At the ML-r²SCAN with HSE06 band edges level, niobium on the hafnium site (Nb_Hf) in Ca2HfO4 (space group No. 55) (in the growth that favours it most) (remark: further charges may be stable) shows a ΔHf (EF = E_VBM + Eg/2) of 0.1 eV. At the ML-r²SCAN+rVV10 with HSE06 band edges level, yttrium on the cadmium site (Y_Cd) in ordered Cd0.5Zn0.5S (space group No. 8) (in the growth that favours it most) (remark: further charges may be stable) shows a ΔHf (EF = E_VBM + Eg/2) of 0.6 eV. At the ML-r²SCAN with HSE06 band edges level, nitrogen on the oxygen site (N_O) in Ge(TeO3)2 (space group No. 14) (in the growth that favours it most) (remark: further charges may be stable) shows a ΔHf (EF = E_VBM + Eg/2) of 3.5 eV. At the ML-r²SCAN+rVV10 with HSE06 band edges level, Te on Zn's site in Zn4Te3S (space group P-43m) (in the growth that favours it most) (remark: further charges may be stable) shows a ΔHf (EF = E_VBM + Eg/2) of 1.9 eV. According to ML-r²SCAN with HSE06 band edges, the chlorine self-interstitial (Cl_i) in lucabindiite (KAs4O6Cl) (in the growth that favours it most) (remark: further charges may be stable) has a ΔHf (EF = E_VBM + Eg/2) of 1.4 eV. At the ML-r²SCAN with HSE06 band edges level, hydrogen at an interstitial site (H_i) in manganese(II) arsenate (Mn3(AsO4)2) (space group No. 14) (in the growth that favours it most) (remark: further charges may be stable) shows a ΔHf (EF = E_VBM + Eg/2) of 0.6 eV. According to ML-r²SCAN with HSE06 band edges, a magnesium vacancy (V_Mg) in magnesium orthotitanate (Mg2TiO4) (space group No. 62) (in the growth that favours it most) (remark: further charges may be stable) has a ΔHf (EF = E_VBM + Eg/2) of 1.9 eV. According to ML-r²SCAN with HSE06 band edges, lithium on the zinc site (Li_Zn) in ordered Mg0.125Zn0.875Se (space group No. 216) (in the growth that favours it most) (remark: further charges may be stable) has a ΔHf (EF = E_VBM + Eg/2) of 0.0 eV. According to an ML model of the study of a defect (r²SCAN, against HSE06's band edges), tungsten on the niobium site (W_Nb) in indium niobate (InNbO4) (space group No. 52) (remark: further charges may be stable) has a defect formation energy at mid-gap under the most favorable growth conditions of -1.4 eV. According to an ML model of the study of a defect (r²SCAN, against HSE06's band edges, with one trapped carrier's self-interaction removed), interstitial Br in NdAlO3 (space group Imma) (remark: further charges may be stable) has a defect formation energy at mid-gap under the most favorable growth conditions of 8.7 eV. At the ML model of the study of a defect (r²SCAN+rVV10, against HSE06's band edges) level, nitrogen on the oxygen site (N_O) in brownmillerite dicalcium aluminate (remark: further charges may be stable) shows a defect formation energy at mid-gap under the most favorable growth conditions of 1.5 eV. According to ML-r²SCAN with HSE06 band edges, hydrogen at an interstitial site (H_i) in yavapaiite-type BaHf(PO4)2 (in the growth that favours it most) (remark: further charges may be stable) has a ΔHf (EF = E_VBM + Eg/2) of 1.1 eV. At the ML-r²SCAN with HSE06 band edges level, boron on the antimony site (B_Sb) in CdSbS2Cl (space group No. 62) (in the growth that favours it most) (remark: further charges may be stable) shows a ΔHf (EF = E_VBM + Eg/2) of 1.5 eV. At the ML model of the study of a defect (r²SCAN, against HSE06's band edges) level, copper on the beryllium site (Cu_Be) in beryllium diphosphide (BeP2) (space group No. 96) (remark: further charges may be stable) shows a defect formation energy at mid-gap under the most favorable growth conditions of 0.6 eV. According to ML-r²SCAN+rVV10 with HSE06 band edges, interstitial Ar in Cd3Te2Se (space group Cc) (in the growth that favours it most) (remark: further charges may be stable) has a ΔHf (EF = E_VBM + Eg/2) of 2.3 eV. At the ML-r²SCAN with HSE06 band edges level, the carbon self-interstitial (C_i) in C10H15NO2 (space group No. 2) (in the growth that favours it most) (remark: further charges may be stable) shows a ΔHf (EF = E_VBM + Eg/2) of 3.1 eV. At the ML-r²SCAN with HSE06 band edges level, arsenic at an interstitial site (As_i) in Mg2PN3 (space group No. 36) (in the growth that favours it most) (remark: further charges may be stable) shows a ΔHf (EF = E_VBM + Eg/2) of 7.4 eV. According to ML-r²SCAN with HSE06 band edges, magnesium on the copper site (Mg_Cu) in ErCuS2 (space group No. 62) (in the growth that favours it most) (remark: further charges may be stable) has a ΔHf (EF = E_VBM + Eg/2) of 1.1 eV. According to ML-r²SCAN with HSE06 band edges, aluminum on the magnesium site (Al_Mg) in olivine magnesium orthogermanate (in the growth that favours it most) (remark: further charges may be stable) has a ΔHf (EF = E_VBM + Eg/2) of -0.2 eV. According to ML-r²SCAN with HSE06 band edges, yttrium on the cadmium site (Y_Cd) in BiCdSiS4 (space group No. 126) (in the growth that favours it most) (remark: further charges may be stable) has a ΔHf (EF = E_VBM + Eg/2) of 0.9 eV. According to ML-r²SCAN with HSE06 band edges, iron on the carbon site (Fe_C) in alpha-magnesium sesquicarbide (in the growth that favours it most) (remark: further charges may be stable) has a ΔHf (EF = E_VBM + Eg/2) of 3.3 eV. At the ML-r²SCAN with HSE06 band edges level, fluorine on the oxygen site (F_O) in magnesium metasilicate (MgSiO3) (space group No. 148) (in the growth that favours it most) (remark: further charges may be stable) shows a ΔHf (EF = E_VBM + Eg/2) of 0.8 eV. According to an ML model of the study of a defect (r²SCAN, against HSE06's band edges), hydrogen at an interstitial site (H_i) in barium tetratitanate (BaTi4O9) (space group No. 59) (remark: further charges may be stable) has a defect formation energy at mid-gap under the most favorable growth conditions of -0.1 eV. According to an ML model of the study of a defect (r²SCAN, against HSE06's band edges), interstitial H in Cd2Ge2AsP3 (space group C2) (remark: further charges may be stable) has a defect formation energy at mid-gap under the most favorable growth conditions of 1.3 eV. According to an ML model of the study of a defect (r²SCAN, against HSE06's band edges, with one trapped carrier's self-interaction removed), gold at an interstitial site (Au_i) in silica (SiO2) (space group No. 15) (remark: further charges may be stable) has a defect formation energy at mid-gap under the most favorable growth conditions of 3.9 eV. According to an ML model of the study of a defect (r²SCAN, against HSE06's band edges), N on O's site in Ag4(SO4)Te (space group P213) (remark: further charges may be stable) has a defect formation energy at mid-gap under the most favorable growth conditions of 3.4 eV. At the ML model of the study of a defect (r²SCAN, against HSE06's band edges) level, iron on the aluminum site (Fe_Al) in mullite-type Bi2Al4O9 (remark: further charges may be stable) shows a defect formation energy at mid-gap under the most favorable growth conditions of 0.4 eV. According to an ML model of the study of a defect (r²SCAN, against HSE06's band edges), N on Cu's site in LiCuHgSnO4 (space group P-1) (remark: further charges may be stable) has a defect formation energy at mid-gap under the most favorable growth conditions of 3.9 eV. At the ML model of the study of a defect (r²SCAN, against HSE06's band edges) level, fluorine on the oxygen site (F_O) in yttrium orthosilicate (Y2SiO5) (space group No. 15) (remark: further charges may be stable) shows a defect formation energy at mid-gap under the most favorable growth conditions of -0.4 eV. At the ML model of the study of a defect (r²SCAN, against HSE06's band edges) level, hydrogen at an interstitial site (H_i) in cadmium germanium arsenide (CdGeAs2) (space group No. 122) (remark: further charges may be stable) shows a defect formation energy at mid-gap under the most favorable growth conditions of 1.3 eV. According to an ML model of the study of a defect (r²SCAN+rVV10, against HSE06's band edges), arsenic on the sulfur site (As_S) in germanium monosulfide (GeS) (space group No. 62) (remark: further charges may be stable) has a defect formation energy at mid-gap under the most favorable growth conditions of 0.5 eV. According to ML-r²SCAN with HSE06 band edges, nitrogen on the selenium site (N_Se) in AgGa3As2Se2 (space group No. 115) (in the growth that favours it most) (remark: further charges may be stable) has a ΔHf (EF = E_VBM + Eg/2) of 2.6 eV.